Predictions of a model fitted to DFT for known or invented materials (not first-principles results):

RbP7 [Pnna], (001) surface, from the bulk band edges; ML-HSE06; valence band maximum below the vacuum level: 4.70 eV